Rough figures, taken from calculations and perturbed at random

approximate HSE06 run on HfO2 (Pca21, No. 29), (C_O–F_O) defect complex finished: binding energy (positive if they attract) (C_O(-2) + F_O(-1) → C_O–F_O(-3)) = 0.04 eV
approximate HSE06 run on Si, (Sb_Si–Te_Si) defect complex finished: binding energy (positive if they attract) (between neutral defects) = 0.65 eV